Estimated by a model fitted to DFT

crystal	symmetry	case	theory	remark	energy of the -2/-3 transition above the valence band top [eV]
monoclinic HfO2	P21/c	Cu on Hf's site next to La on Hf's site	ML-estimated HSE06	shallow levels aren't counted	2.48